Estimates for ideal, clean interfaces

| Compound | Theory | Work of interfacial separation [J/m2] |
|---|---|---|
| hafnium diboride (0001) with a ScRh3(110) overlayer | surrogate r2SCAN+rVV10 | 5.92 |